Neural-network predictions for possibly hypothetical materials (not first-principles results)

VHfO3 [Pnma] was studied in ML-r²SCAN+U, where its predicted band gap Eg equals 2.04 eV. Within ML-r²SCAN+rVV10 with HSE06 band edges, P21/m TaSe3(001) on R-3m RbYS2(10-14) (remark: this method failed a lab check) is found to have an Ec − EF at the interface of 2.54 eV.